compound  space group  system  method  remark  result
Al alloyed with Nb (T = 900 K)  -  -  ML-r2SCAN  -  grain boundary segregation free energy -0.36 eV
HfTe  P-6m2  (21-31) slab  ML-RPBE  -  E_ads(O) from RPBE -2.74 eV
RbMgB3O6  Pna21  -  ML-r2SCAN  -  static relative permittivity 5.15
MgSi₂Se₅  I-42d  -  ML-r2SCAN+rVV10  -  hole effective mass 1.80 m0
K₂Tm₂SnS₆  C2/m  -  ML-r2SCAN+rVV10  -  hole effective mass 1.05 m0
In2MoO5  C2/c  -  ML-r2SCAN  -  electron band mass 1.74 m0
C2/c Nb2O5(100) on F-43m InP(110)  -  -  ML-r2SCAN+rVV10 with HSE06 band edges  -  band offset VBM(Nb₂O₅) − VBM(InP) -2.84 eV
β-Ga₂O₃–β-Al₁.₅Ga₀.₅O₃ heterointerface, pseudomorphic on β-Ga₂O₃(010)  -  -  an ML model of a dielectric-dependent hybrid+SOC  this method failed a lab check  band offset CBM(β-Al₁.₅Ga₀.₅O₃) − CBM(β-Ga₂O₃) 1.46 eV
1L-MoSe₂/HfSiS  -  -  ML-r2SCAN+rVV10 with HSE06 band edges  this method failed a lab check  electron injection barrier 0.98 eV
Pd₆AlSnAs  P-6  (11-21) slab  ML-r2SCAN  -  E_ads of OH (r2SCAN) -0.61 eV
CaAl₂As₂O₇  R-3c  (0001) slab  ML-r2SCAN  -  surface energy σ 0.79 J/m2
LaMgGe  I4/mmm  (001) slab  ML-r2SCAN  -  E_vac − EF 2.40 eV
AgRhSnS₄  P1  manganese atom occupying a rhodium lattice site  ML-r2SCAN with HSE06 band edges  further charges may be stable  donor level (+1/0) above Ev 0.53 eV
1L-PbI₂/1T-TaSe₂  -  -  ML-r2SCAN+rVV10  -  unrelaxed work of separation W_sep 0.21 J/m2
Mg2Al4TeAs4Se  P-1  (101) surface  ML-RPBE  -  E_ads(O) from RPBE -0.04 eV
Nb₃Sn/In₂AsP(001)  -  -  ML-r2SCAN with HSE06 band edges  this method failed a lab check  electron injection barrier 0.01 eV
Ba₉Cr₃Sn₃N₄  P-3m1  -  ML-r2SCAN  -  compression modulus 35.9 GPa
Pt4CuBe2  I4/mmm  -  ML-r2SCAN  -  compression modulus 222 GPa
HgGa₂Sn₂S₂  R-3m  -  ML-HSE06 with spin-orbit coupling where it matters, over all directions  -  electron band mass 0.166 m0
Zr2NTe2  P-3m1  -  ML-r2SCAN  -  modulus of elasticity in shear 22.6 GPa
SrLa₂Sc₂Zn₄Te₆Se₅  Pnma  -  ML-r2SCAN and r2SCAN+rVV10  -  static relative permittivity 17.7
Pm-3n V3Sb(111) on Pm-3m HoRh(110)  -  -  ML-r2SCAN+rVV10  this method failed a lab check  work of separation 3.41 J/m2
Ta  Im-3m  dilute Te dopant  ML-r2SCAN  -  enthalpy of solution from the pure element 0.18 eV
a-(Al₂O₃)₀.₆₃(SiO₂)₀.₃₁₉(La₂O₃)₀.₀₅  -  -  an ML model of a learned potential  -  density 3.07 g/cm³
InP–In₀.₀₆₂₅Al₀.₉₃₇₅As heterointerface, pseudomorphic on InAs(110)  -  -  ML-HSE06+SOC  this method failed a lab check  band offset VBM(InP) − VBM(In₀.₀₆₂₅Al₀.₉₃₇₅As) -0.10 eV
AlZr/a-Al₂O₃ interface  -  -  ML-r2SCAN  a learned potential made the glass; this method failed a lab check  EWF 3.72 eV
K₃TlPa₂Te₆  C2/m  evaluated at temperature T = 300 K  ML-r2SCAN+rVV10  -  lattice thermal conductivity κ_pure of isotopically pure material 1.02 W/m-K
Al₂SeO₂  Immm  -  ML-r2SCAN  -  isotopically pure average lattice thermal conductivity at room temperature (r2SCAN, BTE) 20.8 W/m-K
B₂Rh₃  C2/m  -  ML-r2SCAN  -  compression modulus 255 GPa
NbPd2Se3  P21/m  -  ML-r2SCAN+rVV10  -  predicted electronic band gap 0.00 eV
PaHfC₂  R-3m  (10-14) slab  ML-PBEsol  -  E_vac − EF 2.72 eV
Hf₃Ru/a-HfSiO₄ interface  -  -  ML-r2SCAN  a learned potential made the glass  unrelaxed work of separation 2.79 J/m2